According to ML-HSE, Ra₂SiSb₄ (I-42d, #122) has a high-frequency dielectric constant of 12.4. According to ML-r2SCAN+rVV10, tetragonal SrMoO₄(001) with an orthorhombic Hf₃AlN(010) overlayer (remark: this method failed a lab check) has an interfacial work of separation of 2.85 J m⁻². According to ML-r²SCAN, amorphous Fe₀.₄₈Mo₀.₂₃Co₀.₂B₀.₀₉ (remark: a learned potential made the glass) has a formation energy relative to the pure elements of 0.17 eV/atom. According to ML-r2SCAN+rVV10, Fr2KInBr6 (R3) has a hole effective mass mp* of 8.0 m_0. At the ML-r²SCAN level, amorphous Hf59Ba27Fe14 oxide (remark: a learned potential made the glass) shows an εs of 16.2. At the ML-r²SCAN level, AgNiH₂In₄ (P4/mmm, #123) shows a Drude plasma frequency calculated with r2SCAN of 6.33 eV. According to ML-HSE06 with spin–orbit coupling, GaAsSb (Sb content 68.75%)/InSb on GaSb(001) (remark: this method failed a lab check) has a valence band offset Ev(first layer) − Ev(second layer) of -0.35 eV. At the ML-r²SCAN level, Y₃BS₆ (Cmc2₁, #36) shows a hole effective mass mp* of 0.97 m_0. At the ML-r²SCAN level, Al₅Zn₄ (Cmce, #64) shows a Drude plasma frequency calculated with r2SCAN of 7.19 eV. According to ML-r2SCAN+rVV10 with HSE06 band edges, rhombohedral RbErS₂(0001) deposited on orthorhombic GeAsSe(001) (remark: 4f levels left out) has a valence band offset Ev(film) − Ev(substrate) of 1.52 eV. At the ML-HSE level, a KH₃F₄(21-31) slab (R-3c, #167) (from the bulk band edges) shows a valence band maximum below the vacuum level of 10.29 eV. At the ML-HSE level, BaSc2Ag2 (R3) shows a predicted band gap Eg of 0.00 eV.